Calculated results with some random noise added

| formula | symmetry | case | functional | remark | result |
|---|---|---|---|---|---|
| rhombohedral alumina | R-3c, #167 | migration of the S interstitial, corundum, q=-2 | approximate DFT-HSE06 | - | 3D migration barrier 2.38 eV |
| beta-gallium oxide | C2/m, #12 | Ge–Ti defect pair (Ge_Ga–Ti_Ga) | approximate DFT-HSE06 | - | trap level Et − Ev (+2/+1) 3.39 eV |
| cubic silicon carbide | F-43m, #216 | migration of the Mn interstitial, 3C, q=+2, unpaired electrons: 5 | approximate DFT-r2SCAN | - | 3D migration barrier 2.55 eV |
| monoclinic zirconia | P21/c, #14 | Ge–O defect pair (Ge_Zr–O_i) | approximate DFT-HSE06 | - | trap level Et − Ev (+2/+1) 1.27 eV |
| monoclinic hafnium oxide | - | Si–N defect pair (Si_Hf–N_i) | approximate DFT-HSE06 | the host may rearrange around Si_Hf–N_i(-3) | trap level Et − Ev (−1/−3) 3.87 eV |
| wurtzite aluminum nitride | - | Ga–Mg defect pair (Ga_Al–Mg_Al) | approximate DFT-HSE06 | - | Eb ((Ga_Al–Mg_Al)⁻¹ formed from Ga_Al⁰ + Mg_Al⁻¹, energy released on pairing) 0.13 eV |